ML-r²SCAN+rVV10 predicts that V<sub>6</sub>AgTe<sub>6</sub> (2L) (remark: this method failed a lab check) has a W<sub>sep</sub> of 0.36 J/m2.

ML-r²SCAN+rVV10 gives EuSb2F12 (2L) (remark: this method failed a lab check) a W<sub>sep</sub> of 0.29 J/m2.

ML-r²SCAN+rVV10 predicts that V<sub>2</sub>SiTe<sub>4</sub> (2L) (remark: this method failed a lab check) has a W<sub>sep</sub> of 0.31 J/m2.

ML-r²SCAN+rVV10 gives GaSe<sub>2</sub>Cl<sub>2</sub> (2L) (remark: this method failed a lab check) a W<sub>sep</sub> of 0.21 J/m2.